Predictions of a model fitted to DFT for materials that may not exist.

Y6Co3Ni(230) surface (Pmn21) / ML-r2SCAN / ΔE_ads(H2O) at the r²SCAN level: -0.94 eV
Sc2Cu3Ge5(111) surface (Cmc21) / ML-r2SCAN / E_surf: 0.99 J/m²
Mo0.71Hf0.14B0.1Si0.05 glass / ML-r2SCAN (remark: a learned potential made the glass) / gravimetric density: 10.14 g/cm^3
Nb, silicon dissolved at low concentration / ML-r2SCAN / heat of solution ΔH_sol from the pure element: -1.10 eV
amorphous silicon zirconium oxynitride (Si0.9Zr0.1O1.854N0.098) / ML-r²SCAN with HSE06's shift (remark: a learned potential made the glass; this method failed a lab check) / estimated Tauc-plot optical bandgap: 5.62 eV
Na2MgS2(010) surface (Ibam) / ML-r2SCAN / IP: 5.01 eV
BaTiO3–CaZrO3 heterointerface on SrHf0.5Ge0.5O3(001) / an ML model of a dielectric-dependent hybrid+SOC (remark: this method failed a lab check) / valence band offset ΔE_v (positive if lower in CaZrO3): 0.78 eV
Pt3Si on GaSb(001) / ML-r2SCAN / specific interfacial energy: 0.08 J/m²
HoTe (100)/ScAl3N4 (010) [wurtzite (11-20)] / ML-r²SCAN+rVV10 with HSE06 band edges (remark: this method failed a lab check; 4f levels left out) / Schottky barrier height for electrons: 1.72 eV
HfZrS3 (C2/m), (110) surface / ML-r2SCAN / WF: 4.08 eV
NpAs2BrO8 (P-1) / ML-r2SCAN / estimated band gap: 0.83 eV
Cu2FeAlO5 (Pna21), neutral Al vacancy (V_Al), aluminum chemical potential at its upper limit / ML-r²SCAN+rVV10 / energy of formation: 9.70 eV
K2ZrF6 (I4/mmm) / ML-r2SCAN / hole effective mass: 9.1 m_e
BaSrCu12O8 (P-1) / ML-r²SCAN+U / m_e*: 1.89 m_e
LaInO3–AgTaO3 heterointerface on PrScO3(001) / an ML model of a dielectric-dependent hybrid+SOC (remark: this method failed a lab check) / conduction band offset ΔE_c (positive if lower in LaInO3): -1.29 eV
Rb3OCl (Pm-3m) / ML-HSE06 / high-frequency dielectric constant ε_∞: 2.62